Machine-learning estimates, not calculations

Q: What does ML-estimated r2SCAN give for Sn interstitial, q = +4 in CdTe (F-43m) (zinc-blende)?
A: The rate-limiting migration barrier is 1.37 eV.